Surrogate-model predictions

| formula | symmetry | case | functional | migration barrier [eV] |
|---|---|---|---|---|
| α-quartz SiO$_{2}$ | - | interstitial Cr diffusion, +3 charge state | ML-predicted r²SCAN | 0.53 |
| bixbyite Sc$_{2}$O$_{3}$ | - | interstitial Sb diffusion, +3 charge state | ML-r²SCAN | 1.87 |
| Si | Fd-3m | B migration by the interstitial mechanism, diamond-cubic, charge +3 | estimated HSE06 | 0.49 |
| garnet Y$_{3}$Al$_{5}$O$_{12}$ | - | interstitial La diffusion, +3 charge state | ML-r²SCAN | 1.54 |
| bixbyite Y$_{2}$O$_{3}$ | - | interstitial Co diffusion, neutral | ML-predicted HSE06 | 0.93 |
| Si3N4 | P63/m | B migration by the interstitial mechanism, β-phase, charge +3 | ML-predicted HSE06 | 0.63 |
| zircon-type ZrSiO$_{4}$ | - | interstitial vanadium diffusion, +3 charge state | ML-estimated HSE06 | 0.58 |
| MgO | - | interstitial B diffusion, +1 charge state | ML-r²SCAN | 1.92 |